Surrogate-model predictions

PtSe2 (0001) on top of LiO (10-10) by ML-predicted r2SCAN+rVV10 (remark: this method failed a lab check: work of separation) → separation work 0.3 J/m²
PdS (101) on top of GaSe (0001) (P63/mmc) by ML-predicted r2SCAN+rVV10 → separation work 0.3 J/m²
TiW (100) [bcc (100)] on top of Bi2OS2 (001) by ML-predicted r2SCAN+rVV10 (remark: this method failed a lab check: work of separation) → separation work 3.2 J/m²
Sr2GeSe4 (010) on top of Y3TaO7 (100) by ML-predicted r2SCAN+rVV10 → separation work 1.4 J/m²
CaCd2Sb2 (0001) on top of monoclinic Ga2O3 (100) by ML-predicted r2SCAN+rVV10 → separation work 0.5 J/m²
P-3m1 PdTe2(0001) on Fdd2 Ba3P4(010) by ML-predicted r2SCAN+rVV10 (remark: this method failed a lab check: work of separation) → separation work 0.7 J/m²
V3Sn (100) on top of ScN (100) by ML-predicted r2SCAN+rVV10 (remark: this method failed a lab check: work of separation) → separation work 2.3 J/m²
Sb2Te (0001) on top of GaP (111)A by ML-predicted r2SCAN+rVV10 (remark: this method failed a lab check: work of separation) → separation work 0.8 J/m²